Estimates for ideal, clean interfaces

[ML-r2SCAN+rVV10] cubic ZrRu(100)/TaN(10-10) [P-6m2]: work of separation = 3.93 J/m²
[ML-r2SCAN+rVV10] cubic ZnAl2S4(111)/hexagonal CaAgP(10-10): work of separation = 1.57 J/m²
[ML-r2SCAN+rVV10] I4/mcm Ta2Si(211) on P6422 TaSi2(10-10): work of separation = 3.96 J/m²
[ML-r2SCAN+rVV10] orthorhombic ZnGeN2(100)/cubic ZrO2(111): work of separation = 1.68 J/m²
[ML-r2SCAN+rVV10] P-3m1 Ag2F(10-10) on Fm-3m LiH(100) (remark: this method failed a lab check: work of separation): work of separation = 1.41 J/m²
[ML-r2SCAN+rVV10] Cmcm AgCuS(001) on P4/nmm LaOF(101): work of separation = 0.78 J/m²
[ML-r2SCAN+rVV10] TaN(10-10) [P-6m2]/tetragonal NbRu(111): work of separation = 3.79 J/m²
[ML-r2SCAN+rVV10] hexagonal NbGe2(0001)/cubic Ba3SnO(111): work of separation = 1.74 J/m²
[ML-r2SCAN+rVV10] monoclinic SrBi2O4(100)/cubic SnTe(100): work of separation = 0.31 J/m²
[ML-r2SCAN+rVV10] orthorhombic LaRh(001)/tetragonal CuAl2(101): work of separation = 2.7 J/m²
[ML-r2SCAN+rVV10] Sr(001) bonded to PbWO4(001) (remark: this method failed a lab check: a work of adhesion's change between two substrates): work of separation = 1.09 J/m²
[ML-r2SCAN+rVV10] tetragonal BaCu2O2(100)/tetragonal KAgO(101): work of separation = 0.88 J/m²
[ML-r2SCAN+rVV10] CuPd(110) bonded to Ta2C(01−12) (remark: this method has passed no lab check, and failed one on pairs that react): work of separation = 3.83 J/m²
[ML-r2SCAN+rVV10] orthorhombic NbB(111)/monoclinic In2Si2O7(010) (remark: this method failed a lab check: work of separation): work of separation = 2.45 J/m²
[ML-r2SCAN+rVV10] cubic TbHg(100)/orthorhombic Cr3C(011): work of separation = 3.83 J/m²
[ML-r2SCAN+rVV10] cubic ScAl3(110)/cubic CsF(100) (remark: this method failed a lab check: work of separation): work of separation = 0.69 J/m²
[ML-r2SCAN+rVV10] W(110) [Im-3m]/orthorhombic RuB2(110): work of separation = 5.27 J/m²
[ML-r2SCAN+rVV10] cubic InTe(110)/orthorhombic Ir2Si(010): work of separation = 1.93 J/m²
[ML-r2SCAN+rVV10] rhombohedral MgTiO3(01-12)/4H SiC(11-20): work of separation = 3.1 J/m²
[ML-r2SCAN+rVV10] cubic Au(110)/orthorhombic ZrPtGe(001): work of separation = 2.8 J/m²
[ML-r2SCAN+rVV10] hexagonal ZrTe(11-20)/monoclinic Ni3Sn4(20-1): work of separation = 1.9 J/m²
[ML-r2SCAN+rVV10] rhombohedral HgIn(10-14)/rhombohedral Y2C(10-14): work of separation = 1.92 J/m²
[ML-r2SCAN+rVV10] Im-3m Mo(100) on Fm-3m Cu(111): work of separation = 3.68 J/m²
[ML-r2SCAN+rVV10] tetragonal ZnSiAs2(110)/rhombohedral RbDyS2(10-11): work of separation = 0.52 J/m²